Neural-network predictions for materials that may not exist (not simulated directly):

[ML-r2SCAN] ZrGe–BeTe(110) interface: interfacial energy γ = 0.55 J/m²
[ML-r2SCAN] Hf₂Ga₃–AlGaSb₂(001) interface: interfacial energy γ = 0.95 J/m²
[ML-r2SCAN] ZrNi2Ga on In2AsP(001): interfacial energy γ = 0.03 J/m²
[ML-r2SCAN] Sc₅Sn₃–BeTe(110) interface: interfacial energy γ = -0.33 J/m²
[ML-r2SCAN] VPt–Cd₂SeTe(110) interface: interfacial energy γ = 1.13 J/m²
[ML-r2SCAN] C49-TiSi2 on AlN(000-1): interfacial energy γ = 2.11 J/m²
[ML-r2SCAN] CuZn–InGaAs₂(001) interface: interfacial energy γ = 0.92 J/m²
[ML-r2SCAN] Ti₂In₅–Ge(100) interface: interfacial energy γ = 0.75 J/m²